Surrogate-model predictions

monoclinic HfO2, Al on Hf's site next to Cu on Hf's site / ML-estimated HSE06 / binding energy for Al_Hf(-1) + Cu_Hf(-2) → Al_Hf–Cu_Hf(-3): 0.18 eV
Ge-I, extra, interstitial O atom beside O at a Ge site / ML-estimated HSE06 / binding energy (positive if they attract) (O_Ge(0) + O_i(0) → O_Ge–O_i(0)): 1.2 eV
bixbyite Y2O3, complex of Ga substituting for O and the Si_Y substitutional defect at nearest-neighbour separation / estimated HSE06 / association energy for Ga_O(-1) + Si_Y(-1) → Ga_O–Si_Y(-2): 1.78 eV
monoclinic ZrO2, nearest-neighbour configuration of a single Cl interstitial and Mg occupying one Zr site / surrogate HSE06 / equilibrium binding energy at the host's own trapped hole's level: 0.41 eV
α-quartz SiO2, H at an interstitial site with the Sc-on-Si substitution as its nearest neighbour / ML-estimated HSE06 / binding energy (positive if they attract) (Fermi level at the conduction band's bottom): -0.54 eV
rhombohedral LaAlO3, germanium at a lanthanum site paired with interstitial nickel / estimated HSE06 / pair binding energy at total charge +1: 1.48 eV
bulk hexagonal BN, nearest-neighbor pair of an extra, interstitial Cu atom and O replacing a N atom / surrogate HSE06 / energy released by the reaction O_N(+1) + Cu_i(0) → O_N–Cu_i(+1): 0.42 eV
zinc-blende GaP (F-43m), S_P-V_P complex / ML-HSE06 / binding energy (positive if they attract) (between neutral defects): 1.83 eV
2H-AlN, B on Al's site next to In on Al's site / ML-estimated HSE06 / binding energy (positive if they attract) (B_Al(+1) + In_Al(0) → B_Al–In_Al(+1)): 0.28 eV
wurtzite BeO (P63mc), vacancy on the beryllium site beside a silicon atom occupying a beryllium site / surrogate HSE06 / complex binding energy for total charge +1: 1.67 eV
fluorite CaF2, Be on the Ca site paired with a P atom occupying a F site / surrogate HSE06 / E_B (neutral): 1.99 eV
zinc-blende GaAs, Br_As-Nb_Ga complex / ML-HSE06 / binding energy of the +2 complex: 0.5 eV